Neural-network predictions for real and hypothetical materials (not first-principles results):

Formula & Space group & Functional & Interband ε2 (5 eV) \\
\hline
Y5Cr15As3P9O4 & P3m1 & ML-r²SCAN & 8.46 \\
monoclinic Hf$_{4}$Ir$_{2}$In$_{5}$ & P2/m & ML-r²SCAN & 10.6 \\
tetragonal Ta$_{10}$GeSi$_{5}$ & I422 & ML-r²SCAN & 11.2 \\
tetragonal Zr$_{2}$Pt$_{9}$Bi & P4/mmm & ML-r²SCAN & 10.2 \\
cubic Si$_{20}$Ga$_{3}$N$_{6}$ & Fm-3m & ML-r²SCAN & 13.6 \\
TiVNi & Imma & ML-r²SCAN & 8.9 \\
monoclinic Sc$_{6}$GeMn$_{2}$S$_{3}$ & C2/m & ML-r²SCAN & 6.99 \\
monoclinic ScSn$_{3}$Te$_{2}$S$_{2}$ & C2/m & ML-r²SCAN+rVV10 & 6.58 \\
La2Ag5Al12 & R-3m & ML-r²SCAN & 4.75 \\
Ni5Sb2 & C2/m & ML-r²SCAN & 9.2 \\
tetragonal Pd$_{9}$NbSn$_{2}$ & P4/mmm & ML-r²SCAN & 6.61 \\
Ca3Co8B6 & Fmmm & ML-r²SCAN & 7.21 \\
cubic YHfPtCu & F-43m & ML-r²SCAN & 11.2 \\
orthorhombic Zr$_{9}$Zn$_{2}$Mo$_{6}$Rh & Cmmm & ML-r²SCAN & 11.9 \\
tetragonal YMg$_{4}$Se$_{5}$ & I4/mmm & ML-r²SCAN & 6.37 \\
La2IrCu & P4/mmm & ML-r²SCAN & 9.6 \\
trigonal CaCuSi$_{2}$ & P3$_{1}$21 & ML-r²SCAN & 8.11 \\
Ti4MoBi2 & I4/mcm & ML-r²SCAN & 9.5 \\
tetragonal Sr$_{2}$Cu$_{4}$AgS$_{3}$ & P-4m2 & ML-r²SCAN & 5.73 \\
tetragonal ThW$_{2}$Si$_{2}$C & P4/mmm & ML-r²SCAN & 11.8 \\
tetragonal ScTiIrRh & I4/mmm & ML-r²SCAN & 13.6 \\
cubic Sc$_{4}$Fe$_{3}$Os & Pm-3m & ML-r²SCAN & 9.8 \\
YbMgSn & P-62m & ML-r²SCAN & 5.43 \\
tetragonal VNi$_{4}$Zn$_{5}$ & P4/mmm & ML-r²SCAN & 7.92 \\